Task: estimate the ML-r2SCAN+U result for HfMn2Mo2O8 (space group P21) (at 300 K).
Answer: monoisotopic lattice thermal conductivity 4.6 W/(m·K)

Q: What does ML-r²SCAN give for ZnMgTeS (space group #8)?
A: The κL (avg., isotopically pure, 300 K, r2SCAN-BTE) is 10.4 W/(m·K).

Task: estimate the ML-r²SCAN result for In5Gd11O24 (space group #5) (for T = 300 K).
Answer: monoisotopic lattice thermal conductivity 7.8 W/(m·K)

Q: What does ML-r²SCAN give for ordered FeSe0.5S1.5 (space group #6)?
A: The κL (avg., isotopically pure, 300 K, r2SCAN-BTE) is 34 W/(m·K).

Task: estimate the ML-r²SCAN result for MgRbBO3 (space group #113) (for T = 300 K).
Answer: monoisotopic lattice thermal conductivity 3.10 W/(m·K)

Task: estimate the ML-r²SCAN result for SnAg2Cu2Mn2GeS8 (space group #14) (for T = 300 K).
Answer: monoisotopic lattice thermal conductivity 0.76 W/(m·K)

Task: estimate the ML-r²SCAN result for C2H6NI2 (space group #2).
Answer: κL (avg., isotopically pure, 300 K, r2SCAN-BTE) 0.97 W/(m·K)

Task: estimate the ML-r²SCAN result for GdRb3F6 (space group #12) (for T = 300 K).
Answer: monoisotopic lattice thermal conductivity 0.83 W/(m·K)

Q: What does ML-r2SCAN+rVV10 give for Mg5PoTe4 (space group #160) (temperature: 300)?
A: The κL (avg., isotopically pure, 300 K, r2SCAN-BTE) is 8.9 W/(m·K).

Q: What does ML-r2SCAN+rVV10 give for Cd5LiAs3Se (space group #73) (temperature: 300)?
A: The κL (avg., isotopically pure, 300 K, r2SCAN-BTE) is 0.62 W/(m·K).

Task: estimate the ML-r2SCAN+rVV10 result for NiK2BrCl3 (space group #38) (for T = 300 K).
Answer: monoisotopic lattice thermal conductivity 0.86 W/(m·K)

Q: What does ML-r²SCAN give for NbTiAgO5 (space group #14) (for T = 300 K)?
A: The monoisotopic lattice thermal conductivity is 1.79 W/(m·K).

Q: What does ML-r2SCAN+rVV10 give for Ba3Al2P4 (space group P1)?
A: The κL (avg., isotopically pure, 300 K, r2SCAN-BTE) is 1.82 W/(m·K).

Task: estimate the ML-r2SCAN+rVV10 result for BaSr3Nb2O9 (space group P1) (temperature: 300).
Answer: κL (avg., isotopically pure, 300 K, r2SCAN-BTE) 1.34 W/(m·K)

Q: What does ML-r2SCAN+rVV10 give for In4GeSb2Se (space group I-42m) (at 300 K)?
A: The monoisotopic lattice thermal conductivity is 5.9 W/(m·K).

Task: estimate the ML-r²SCAN result for LaRa2SbO6 (space group #148) (for T = 300 K).
Answer: monoisotopic lattice thermal conductivity 1.30 W/(m·K)

Task: estimate the ML-r²SCAN result for Ga10NiO16 (space group #160).
Answer: κL (avg., isotopically pure, 300 K, r2SCAN-BTE) 12.7 W/(m·K)

Q: What does ML-r²SCAN give for Ni7Sr9O21 (space group #1)?
A: The κL (avg., isotopically pure, 300 K, r2SCAN-BTE) is 1.94 W/(m·K).

Q: What does ML-r2SCAN+rVV10 give for spinel Fe2MgO4?
A: The κL (avg., isotopically pure, 300 K, r2SCAN-BTE) is 20.8 W/(m·K).

Task: estimate the ML-r2SCAN+rVV10 result for Tm4Al7Ag12BSe24 (space group P3).
Answer: κL (avg., isotopically pure, 300 K, r2SCAN-BTE) 0.319 W/(m·K)

Q: What does ML-r2SCAN+rVV10 give for MgMnO2 (space group Imm2) (at 300 K)?
A: The monoisotopic lattice thermal conductivity is 26.4 W/(m·K).

Task: estimate the ML-r²SCAN result for Y2CrO6 (space group P42/mnm).
Answer: κL (avg., isotopically pure, 300 K, r2SCAN-BTE) 3.3 W/(m·K)

Task: estimate the ML-r2SCAN+rVV10 result for MgCl2 (space group #164) (for T = 300 K).
Answer: monoisotopic lattice thermal conductivity 8.0 W/(m·K)

Task: estimate the ML-r2SCAN+rVV10 result for ZnMg2Te3 (space group #44).
Answer: κL (avg., isotopically pure, 300 K, r2SCAN-BTE) 11.5 W/(m·K)